Estimated by a model fitted to DFT

compound & method & remark & work of separation [J/m²] \\
\hline
Cu3Au-type NbIr$_3$(110)/TiO$_2$(112) (I4$_1$/amd) & surrogate r2SCAN+rVV10 & this method failed a lab check: work of separation & 1.5 \\
cubic MgSe(100)/cubic SiGe(110) & surrogate r2SCAN+rVV10 & - & 0.7 \\
Sr(001) on SrO(001) (rock salt structure) & surrogate r2SCAN+rVV10 & this method failed a lab check: a work of adhesion's change between two substrates & 0.6 \\
hexagonal Nb$_3$Se$_4$(11$\bar{2}$0)/face-centered cubic Pb(111) & surrogate r2SCAN+rVV10 & - & 0.7 \\
Ca(111) on a C(111) (diamond type) substrate & surrogate r2SCAN+rVV10 & this method failed its lab check & 1.6 \\
orthorhombic TiGe$_2$(010)/tetragonal Cs$_2$HgO$_2$(101) & surrogate r2SCAN+rVV10 & this method failed a lab check: work of separation & 0.4 \\
R-3m CuCrO2(1-102) on I-42d CuBSe2(110) & surrogate r2SCAN+rVV10 & - & 0.6 \\
hexagonal AuSn(0001)/B2 LiTl(111) & surrogate r2SCAN+rVV10 & - & 2.1 \\
hexagonal Si$_3$N$_4$(0001)/cubic Xe(111) & surrogate r2SCAN+rVV10 & - & 0.3 \\
trigonal IrGe$_4$(0001)/orthorhombic CoGe$_2$(110) & surrogate r2SCAN+rVV10 & - & 2.7 \\
tetragonal MoO$_2$(001)/cubic LaPb$_3$(100) & surrogate r2SCAN+rVV10 & - & 1.9 \\
cubic V$_3$Sb(110)/cubic Ca(111) & surrogate r2SCAN+rVV10 & - & 2.3 \\
CrB-type NiB(110)/chalcopyrite MgGeAs$_2$(001) & surrogate r2SCAN+rVV10 & this method failed a lab check: work of separation & 2 \\
cubic Pd$_{16}$S$_7$(110)/tetragonal Mo$_2$N(001) & surrogate r2SCAN+rVV10 & - & 2.9 \\
TaN(11$\bar{2}$0) (P$\bar{6}$m2)/MgCu2-type ScNi$_2$(111) & surrogate r2SCAN+rVV10 & - & 3.9 \\
monoclinic NbTe$_2$(20$\bar{1}$)/rhombohedral Bi$_2$GeTe$_4$(0001) & surrogate r2SCAN+rVV10 & this method failed a lab check: work of separation & 0.3 \\